Machine-learning estimates (not simulated directly)

I in Rh at 650 K | ML-DFT-r2SCAN | free energy of grain boundary segregation: -1.31 eV